# Estimates from a network trained on simulations for real and hypothetical materials

When Cd_Be in CdBeO2 in No. 33 (in the growth that favours it most) is calculated with ML-r²SCAN with HSE06 band edges (remark: further charges may be stable), the defect formation energy E^f for a mid-gap Fermi level is 1.35 eV.
We ran ML-r²SCAN+rVV10 on the Ir3Si (101)/Cu2ZnSiS4 (010) interface (remark: this method failed a lab check) and found that its work per unit area to separate the interface into two free surfaces is 1.53 J/m^2.
We ran ML-HSE06+SOC on the In0.1875Ga0.8125As0.25Sb0.75/GaAs heterojunction, coherently strained to (001)-oriented InAs0.3125P0.6875 (remark: this method failed a lab check) and found that its valence band lineup (In0.1875Ga0.8125As0.25Sb0.75 measured from GaAs) is 0.41 eV.
We ran ML-DFT (r2SCAN) on the PdIn–Si (111) interface, with B segregation and found that its areal energy density of the interface is 0.78 J/m^2.
When Vac_Sr in Sr2CaP2 in No. 72 is calculated with ML-r²SCAN with HSE06 band edges (remark: further charges may be stable), the (0/+1) thermodynamic transition level above the valence band edge is 0.21 eV.
We ran ML-HSE06+SOC on the AlAs/Al0.875Ga0.125As0.9375P0.0625 heterojunction, coherently strained to (001)-oriented AlP0.8125Sb0.1875 (remark: this method failed a lab check) and found that its valence band lineup (AlAs measured from Al0.875Ga0.125As0.9375P0.0625) is -0.04 eV.
We ran ML-DFT (r2SCAN) on crystalline TiAlN2/a-HfSiO4 (remark: a learned potential made the glass; this method failed a lab check) and found that its EWF is 3.70 eV.
When the (121) surface of Ti3PN in Imma is calculated with ML-DFT (r2SCAN), the work function Φ is 3.46 eV.
When Na2CdSnO4 in No. 10 is calculated with ML-DFT (r2SCAN), the hole effective mass is 2.29 m₀.
When amorphous Si41Hf35Sr24 oxide is calculated with ML-r²SCAN+rVV10 (remark: a learned potential made the glass), the mass density is 5.23 g/cc.
We ran ML-r²SCAN+rVV10 on the ThO2 (111) (fluorite type)–CuZn (110) interface (remark: this method failed a lab check) and found that its reversible work per unit area to separate the interface into two free surfaces is 0.78 J/m^2.
When La0.57Nb0.35Al0.08Ox glass is calculated with ML-DFT (r2SCAN) (remark: a learned potential made the glass), the static relative permittivity is 22.4.